# Approximate values from a learned model for materials that may not exist (not simulated directly)

formula & symmetry & method & result \\
\hline
InRu$_{2}$Sb$_{5}$ & Pmn2$_{1}$ & ML-r2SCAN meta-GGA & solar energy absorption of an opaque layer 51.9 % \\
HfMg$_{14}$Y & Amm2 & ML-r2SCAN meta-GGA & color coordinate L* 89.7 \\
V$_{4}$Al$_{4}$NbTi$_{5}$Ta$_{5}$Zr & Amm2 & ML-r2SCAN meta-GGA & longitudinal speed of sound 5.18 km/s \\
MnTi$_{6}$As$_{2}$ & P-62m & ML-r2SCAN meta-GGA & logarithmic derivative of the magnetic moment with respect to volume 4.97 \\